TiSiSe (P4/nmm), (001) surface plane; ML-r²SCAN; surface energy: 0.11 J m⁻²